Surrogate-model predictions.

- Ga16Ge52Se32 glass: ML-r²SCAN+rVV10 (remark: a learned potential made the glass) mass per unit volume 5.0 g/cm³
- Ba20Te41Se22S17 glass: ML-r²SCAN+rVV10 (remark: a learned potential made the glass) mass per unit volume 5.1 g/cm³
- amorphous Y63Al30Hf7 oxide: ML-r²SCAN+rVV10 (remark: a learned potential made the glass) mass per unit volume 5.0 g/cm³
- amorphous Hf53Al35O12 oxide: ML-r²SCAN+rVV10 (remark: a learned potential made the glass) mass per unit volume 7.3 g/cm³